Neural-network predictions for materials that may not exist (not simulated directly):

| formula | theory | remark | electron barrier [eV] |
|---|---|---|---|
| monolayer antimonene on Cu3Au(111) | ML-r²SCAN+rVV10 with HSE06 band edges | this method failed a lab check | 0.71 |